Surrogate-model predictions

monoclinic HfO2, 1NN complex of Ni at a site normally held by Hf with Zr on the Hf sublattice by estimated HSE06 => Fermi-level-dependent binding energy at the host's own trapped hole's level -0.01 eV